Values estimated by a neural network for possibly hypothetical materials

Crystal	Space group	Method	Interband contribution to ε2 at 1.25 eV
Sc5In4Ag2PdAu	#123	ML-r²SCAN	30.7
Nd2Mg5Pb	#63	ML-r²SCAN	30.3
PtNi4Al3	#166	ML-r²SCAN	18.6
SrPd5Si2	Immm	ML-r²SCAN	26.7
Ba2Sr2Ni	#123	ML-r²SCAN	19.5
SrPd2Cu2	#139	ML-r²SCAN	22.1
Ti2VCo16Mo3	#139	ML-r²SCAN	47.8
Rh4AuIn5	#123	ML-r²SCAN	21.9
Sr2Y4Ti3O2	I4/mmm	ML-r²SCAN+rVV10	21.1
Zr4P3S	P63/mmc	ML-r²SCAN	35.8
Zr2CuZn3	#25	ML-r²SCAN	24.8
Cs3CaY3Te8	#166	ML-r²SCAN+rVV10	0.60